Estimated by a model fitted to DFT

Vacancy-assisted diffusion of substitutional H on C sites in SiC (space group P63mc) (4H, q = +1) was studied in surrogate HSE06, where its migration barrier equals 2.67 eV.